According to ML-HSE06, Ba2Y2Cu2Ti2O11 in P4/mmm has an electronic dielectric constant of 4.84.